Surrogate-model predictions

hexagonal ZrB2 (0001) covered by fcc Ag (100) / ML-predicted r2SCAN+rVV10 / work of separation per unit area: 3.21 J m-2
I23 Bi12GeO20(110) on P42/nmc ZrO2(100) / ML-predicted r2SCAN+rVV10 / work of separation per unit area: 1.38 J m-2
P4mm PbTiO3(100) on Immm Sr2PdO3(101) / ML-predicted r2SCAN+rVV10 / work of separation per unit area: 1.61 J m-2
orthorhombic Sb2Se3 (100) covered by β-ThCl4 (001) / ML-predicted r2SCAN+rVV10 / work of separation per unit area: 0.24 J m-2
orthorhombic Sb2Se3 (100) covered by tetragonal CaHCl (001) / ML-predicted r2SCAN+rVV10 / work of separation per unit area: 0.24 J m-2
Pd (001) in contact with SiC (110) (zinc blende structure) / ML-predicted r2SCAN+rVV10 (remark: this method failed its lab check) / interface separation energy: 3.63 J m-2
Pnma MoGe2(001) on R-3m Tl2O(0001) / ML-predicted r2SCAN+rVV10 (remark: this method failed a lab check: work of separation) / work of separation per unit area: 1.13 J m-2
trigonal MgBe2N2 (0001) covered by cubic LaNi2 (111) / ML-predicted r2SCAN+rVV10 (remark: this method failed a lab check: work of separation) / work of separation per unit area: 1.37 J m-2
rock-salt NiO (100) covered by hexagonal MoN (10-10) / ML-predicted r2SCAN+rVV10 (remark: this method failed a lab check: work of separation) / work of separation per unit area: 2.07 J m-2
Ruddlesden-Popper Ba2ZrS4 (001) covered by trigonal Ta2C (10-10) / ML-predicted r2SCAN+rVV10 (remark: this method failed a lab check: work of separation) / work of separation per unit area: 2.24 J m-2
Pm-3m ThRh3(100) on P4/mmm FePt(101) / ML-predicted r2SCAN+rVV10 / work of separation per unit area: 3.74 J m-2
P63mc BeO(11-20) on Pnma Ca2Si(100) / ML-predicted r2SCAN+rVV10 / work of separation per unit area: 0.58 J m-2